Machine-learning estimates, not calculations

ML-hybrid DFT (HSE06) predicts that La on In's site next to Ta on Ga's site in CuAu-I ordered InGaAs2 [P-4m2] (an ordered alloy) has an E_bind ((La_In-Ta_Ga) (q = +2) formed from La_In (q = 0) + Ta_Ga (q = +2), > 0 is attractive) of 0.05 eV.

ML-estimated hybrid DFT (HSE06) gives substitutional chlorine next to substitutional tellurium in diamond cubic silicon [Fd-3m, no. 227] an E_bind ((Cl_Si-Te_Si) (q = +2) formed from Cl_Si (q = +1) + Te_Si (q = +1), > 0 is attractive) of 1.79 eV.

surrogate hybrid DFT (HSE06) gives In on Hf's site next to interstitial N in monoclinic HfO2 [P21/c] an E_bind ((In_Hf-N_i) (q = +2) formed from In_Hf (q = -1) + N_i (q = +3), > 0 is attractive) of 1.35 eV.

ML-hybrid DFT (HSE06) gives a silicon-for-zirconium substitution next to an oxygen interstitial in HZO (HfZrO4) [Pc, no. 7] (ordered mixed crystal) an E_bind (neutral defects, > 0 is attractive) of 0.89 eV.

ML-predicted hybrid DFT (HSE06) predicts that a lanthanum-for-titanium substitution next to a strontium-for-titanium substitution in anatase (titanium dioxide) has an E_bind ((La_Ti-Sr_Ti) (q = +1) formed from La_Ti (q = 0) + Sr_Ti (q = +1), > 0 is attractive) of 0.32 eV.

ML-hybrid DFT (HSE06) gives a tungsten-for-aluminum substitution next to a zirconium-for-aluminum substitution in B3 aluminum arsenide an E_bind (neutral defects, > 0 is attractive) of 0.65 eV.

ML-estimated hybrid DFT (HSE06) predicts that a titanium-for-aluminum substitution next to a copper interstitial defect in θ-alumina has an E_bind ((Ti_Al-Cu_i) (q = +3) formed from Ti_Al (q = +1) + Cu_i (q = +2), > 0 is attractive) of -1.02 eV.

ML-estimated hybrid DFT (HSE06) gives an yttrium-for-gallium substitution next to a beryllium interstitial defect in wurtzite gallium nitride an E_bind ((Y_Ga-Be_i) (q = +2) formed from Y_Ga (q = 0) + Be_i (q = +2), > 0 is attractive) of 0.37 eV.

estimated hybrid DFT (HSE06) gives a tantalum-for-molybdenum substitution next to a chromium interstitial defect in 2H-molybdenum disulfide an E_bind (EF at the VBM, > 0 is attractive) of 1.01 eV.

ML-hybrid DFT (HSE06) gives Ba on Ga's site next to Sn on Ga's site in zinc-blende GaAs [F-43m] an E_bind (neutral defects, > 0 is attractive) of 1.31 eV.

surrogate hybrid DFT (HSE06) predicts that S on O's site next to Sn on In's site in bixbyite In2O3 [Ia-3] has an E_bind ((S_O-Sn_In) (q = +3) formed from S_O (q = +2) + Sn_In (q = +1), > 0 is attractive) of -0.85 eV.

estimated hybrid DFT (HSE06) predicts that a fluorine-for-oxygen substitution next to a potassium-for-zirconium substitution in monoclinic zirconia has an E_bind (neutral defects, > 0 is attractive) of 4.98 eV.